In2S3 (I41/amd), Co on In's site; ML-r2SCAN with HSE06 band edges (remark: further charges may be stable); transition level above valence band (0/-1) 1.26 eV
C12H7Cl2NO6 (Pc), at 300 K; ML-r2SCAN; isotopically pure lattice thermal conductivity 1.24 W/(m K)